Machine-learning estimates, not calculations

diamond-cubic germanium, complex formed by a F interstitial defect and a Ni interstitial defect by estimated hybrid DFT (HSE06) (remark: shallow levels aren't counted) → (-/+) defect level above the top of the valence band 0.11 eV
monoclinic zirconia, complex formed by a Mo-on-Zr substitution and a Mo-on-Zr substitution by ML-hybrid DFT (HSE06) → pair binding energy for (Mo_{Zr}-Mo_{Zr})^{••} from Mo_{Zr}^{•} + Mo_{Zr}^{•} (isolated defects minus complex) 0.04 eV
monoclinic hafnium oxide, complex formed by a N-on-O substitution and a N-on-O substitution by estimated hybrid DFT (HSE06) (remark: shallow levels aren't counted) → (4+/6+) defect level above the top of the valence band 0.49 eV
theta-Al2O3 in C2/m, Be on Al's site next to Li on Al's site by surrogate hybrid DFT (HSE06) (remark: shallow levels aren't counted) → (0/+) defect level above the top of the valence band 0.54 eV